We used a machine-learned model to estimate what the named method would give for every value below; these are not calculations or measurements. Some random noise has been added.

The value we adopt for the estimated r2SCAN meta-GGA interfacial segregation energy (energy at the preferred interface site, taking the semiconductor interior as zero) of the CaGe/SiGe (001) interface with a substitutional Sn atom (remark: an idealized interface) is -0.3 eV.
For Sb substituting for Ge at the interface of Ge (001) with an overlayer of ScSi (remark: an idealized interface), the estimated r2SCAN meta-GGA interfacial segregation energy (energy at the preferred interface site, taking the semiconductor interior as zero) is about -1.0 eV.
For one Li atom in an interstitial position where YGe meets Si (001) (remark: an idealized interface), we find the estimated r2SCAN meta-GGA best-site segregation energy to be -0.6 eV.
Q: What is the estimated r2SCAN meta-GGA segregation energy (negative when the best interface site is more stable than a site inside the semiconductor) for the Rh (fcc)/Ge (110) heterointerface hosting the B_Ge substitutional defect (remark: an idealized interface)? A: -0.83 eV.
With the estimated r2SCAN meta-GGA functional, the solute segregation energy (energy with the dopant at its preferred interface site less that with it in the semiconductor) for one Zr atom in an interstitial position at the Si (001) face beneath a layer of IrO2 (remark: an idealized interface) works out to -1.9 eV.
Modelling Bi substituting for Si where BaGe meets Si (001) (remark: an idealized interface) with estimated r2SCAN meta-GGA, one finds that the segregation energy (negative when the best interface site is more stable than a site inside the semiconductor) is -1.47 eV.
With exchange and correlation described by estimated r2SCAN meta-GGA, the segregation energy (dopant energy at the best interface site minus that inside the semiconductor) for one Al atom in an interstitial position at the Be5Au/Si (110) interface (remark: an idealized interface) is -2.0 eV.
At the estimated r2SCAN meta-GGA level, the solute segregation energy (energy with the dopant at its preferred interface site less that with it in the semiconductor) for substitutional Te at the interface between Pd2Si and Ge (111) (remark: an idealized interface) is -2.03 eV.
If estimated r2SCAN meta-GGA is used for an interface between HfN and Si (110) containing the Al interstitial (remark: an idealized interface), the resulting segregation energy (final minus initial energy as the dopant leaves the semiconductor interior for the best interface site) is -2.3 eV.
When substitutional Be on the Ge site at an interface site in the SrSi/Ge (001) stack (remark: an idealized interface) is treated with estimated r2SCAN meta-GGA, the segregation energy (energy change on moving the dopant from inside the semiconductor to its most stable interface site) is about -0.83 eV.
For Be on a host lattice site at the Ge (111) face beneath a layer of Ti2N (relaxed from COD 1100031) (remark: an idealized interface), estimated r2SCAN meta-GGA gives the dopant segregation energy (best interface site relative to the semiconductor interior, negative if the interface is preferred) as -0.8 eV.
Evaluating the interfacial segregation energy for the Cl_i defect sitting between the Yb3Si5 film and the Ge (001) surface (remark: an idealized interface) with estimated r2SCAN meta-GGA gives -3.9 eV.
Density functional theory with estimated r2SCAN meta-GGA puts the interface segregation energy for an interface between a-Ho2Si2O7 and Si (001) containing the Cr interstitial (remark: an idealized interface; a learned potential made the glass) at -2.2 eV.
Next is the a-Al2Hf2O7/Si (001) interface with a single Nb interstitial (remark: an idealized interface; a learned potential made the glass), where estimated r2SCAN meta-GGA puts the solute segregation energy (energy with the dopant at its preferred interface site less that with it in the semiconductor) at 0.8 eV.
System: In substituting for Si at the a-Nb0.9Ti0.1O2.45/SiGe (001) interface (remark: an idealized interface; a learned potential made the glass); functional: estimated r2SCAN meta-GGA; segregation energy (negative when the best interface site is more stable than a site inside the semiconductor): -0.4 eV.
The predicted segregation energy (minimum dopant energy over interface sites minus its energy within the semiconductor) for the Cr interstitial placed at the a-Lu0.8Nb0.2O1.7-on-Ge (001) interface (remark: an idealized interface; a learned potential made the glass), using estimated r2SCAN meta-GGA, is -1.8 eV.
